{"compound": "Cr2HfCa2B2O10(010)", "space_group": "P-1", "method": "an ML model of the study of adsorption in HSE06 (starting from r²SCAN's structures)", "adsorption energy of H2O by HSE06 [eV]": -1.12}
{"compound": "SnPd2Sc(331)", "space_group": "Fm-3m", "method": "ML-r2SCAN meta-GGA", "adsorption energy of O by r2SCAN [eV]": -1.60}
{"compound": "Pd3Fe5(221)", "space_group": "Cmmm", "method": "ML-RPBE", "adsorption energy of C by RPBE [eV]": 2.06}
{"compound": "AlNiY3O7(001)", "space_group": "C222_1", "method": "ML-RPBE", "adsorption energy of N by RPBE [eV]": 1.72}